ML-r²SCAN gives the (001) surface of La6CoNi2 [P21/c] a surface energy σ of 0.76 J m-2. ML-r2SCAN+U and HSE06 predicts that RbFeCl3·2H2O [Pcca] has a static dielectric constant of 7.2.